# Output of a DFT surrogate

CuMg2Pd2 [I4/mmm] was studied in ML-r2SCAN meta-GGA, where its plasma frequency ω_p equals 6.9 eV.
Within ML-r2SCAN with HSE06 band edges, the barium monogermanide/aluminum nitride (0001) metal-semiconductor junction (remark: this method failed a lab check) is found to have a Φ_Bn of 1.6 eV.
The interchange of one C atom and one Sc atom in discandium carbide [P63/mmc] (charge: 0) was studied in ML-r2SCAN meta-GGA, where its defect formation energy E_form of a closely spaced antisite pair equals 8.9 eV.
Within ML-r2SCAN meta-GGA, the (100) surface of AgTaN2 [I-42d] is found to have a VBM depth below vacuum of 4.6 eV.